Estimates for ideal, clean interfaces

Q: What does estimated r2SCAN+rVV10 give for the α-MoB(001)/tetragonal TiSb2(101) interface?
A: The work of separation W_sep is 2.45 J m-2.

Task: estimate the estimated r2SCAN+rVV10 result for Au(001) on LaPO4(001) (remark: this method failed a lab check: a work of adhesion's change between two substrates).
Answer: work of separation W_sep 0.67 J m-2